* FeN4Sc3 [Immm], (001) surface: ML-RPBE N adsorption energy (RPBE) 1.21 eV
* Ac3Si4Zn2 [C2/m], (11-3) surface: ML-BEEF-vdW, on RPBE's structures ΔE_OH* (BEEF-vdW) -1.55 eV
* N6V3Y [P21/m], (10-3) surface: an ML model of the study of adsorption in HSE06+D4 (starting from r²SCAN's structures) F* adsorption energy ΔE_ads (hybrid DFT, HSE06+D4) -0.22 eV
* Al6MnPd5 [Cmmm], (110) surface: ML-RPBE E_ads of H2O (RPBE) -0.29 eV
* LiNi20Ru6Sn2 [Fm-3m], (100) surface: an ML model of the study of adsorption in HSE06 (starting from r²SCAN+rVV10's structures) HSE06 adsorption energy of CO -2.07 eV
* Sr2ZnWO6 [I4/m], (112) surface: an ML model of the study of adsorption in HSE06 (starting from r²SCAN's structures) HSE06 adsorption energy of OH 0.83 eV
* Co2Cu2GaLu3 [P4/mmm], (001) surface: ML-r2SCAN meta-GGA S adsorption energy (r2SCAN) -3.44 eV
* CaCu4La [P6/mmm], (10-12) surface: ML-RPBE E_ads of OOH (RPBE) 1.84 eV
* zircon-type NdO4V, (116) surface: an ML model of the study of adsorption in HSE06+D4 (starting from r²SCAN's structures) HSE06-D4 adsorption energy of OH 2.14 eV
* Pd3Se2 [C2/c], (100) surface: an ML model of the study of adsorption in HSE06 (starting from r²SCAN's structures) HSE06-calculated fluorine adsorption energy ΔE_F 1.03 eV
* AlFe13La6 [I4/mcm], (211) surface: ML-RPBE E_ads of CO (RPBE) -2.11 eV
* Cu5Hf6Si5Ti6 [P4/mmm], (112) surface: an ML model of the study of adsorption in HSE06 (starting from r²SCAN's structures) HSE06-calculated chlorine adsorption energy ΔE_Cl -2.96 eV